A machine-learned model estimated all of the following values to approximate the stated functional; they are not calculations or measurements. Some random noise has been added.

Density functional theory with surrogate DFT-HSE06 puts the pair binding energy (positive means attraction) for neutral defects for an interstitial vanadium atom next to a substitutional Nb dopant in diamond-cubic germanium at 1.8 eV.
For a system consisting of the Hf_i defect at the ScGa3 (relaxed from COD 1523115)/Si(110) interface (remark: an idealized interface), the surrogate DFT-r2SCAN segregation energy (best interface site versus semiconductor bulk, negative values favour pile-up) is about -2.72 eV.
Note that the surrogate DFT-HSE06 pairing energy (positive if bound) for neutral defects for the Pd–Ta complex (Pd_Si–Ta_Si) in diamond cubic silicon is 2.19 eV.
As for anti-rutile-type Ti2N(111) covered first with 2.3 C atoms per square nanometre and then with Nb(110) (remark: this method has passed no lab check, and failed one on pairs that react), the relaxed separation work with surrogate r2SCAN+rVV10 comes out at about 4.0 J/m^2.
In the case of the complex formed by substitutional Ga and substitutional Ag in Si-I, the binding energy E_b for neutral defects (> 0 is attractive) from surrogate DFT-HSE06 is 0.09 eV.
For the H_{i}–Sc_{i} complex in rutile TiO2, the surrogate DFT-HSE06 pairing energy for neutral defects (positive means attraction) is -0.02 eV.
Note that the surrogate DFT-r2SCAN bulk-to-interface transfer energy (dopant energy at the best interface site minus that in the semiconductor) for one Mn atom in an interstitial position at the interface that SiGe(100) forms with TaRh3 (remark: an idealized interface) is -1.72 eV.
Estimated pair binding energy (positive if bound) for neutral pair from neutral constituents for Ga on Si's site next to Na on Si's site in zinc-blende SiGe (F-43m, an ordered alloy) (surrogate DFT-HSE06): 0.78 eV.
Using surrogate r2SCAN+rVV10, we find that the separation energy per unit area (after relaxation, impurity kept on the side that minimizes the energy) for Zn(0001)/TiO2(110) (rutile type) with 2.6 Cr atoms per square nanometre between film and substrate (remark: this method failed a lab check: a work of adhesion's change between two substrates) is 1.2 J/m^2.
